Machine-learning estimates, not calculations

ML-r²SCAN+rVV10 predicts that cubic AlP (111)A with a hexagonal PrBr3 (10-10) overlayer has a work of separation W_sep of 0.34 J/m2.
ML-r²SCAN+rVV10 predicts that I4/mmm OsAl2(001) on Cmce Ba2PdF6(100) has a work of separation W_sep of 1.7 J/m2.